Q: What does ML-r2SCAN+rVV10 give for single-layer WSSe (S side down) in contact with TiTe2?
A: The work per unit area to rigidly separate the interface is 0.3 J m-2.

Task: estimate the ML-r2SCAN+rVV10 result for single-layer BiOBr in contact with Ni (110).
Answer: work per unit area to rigidly separate the interface 0.8 J m-2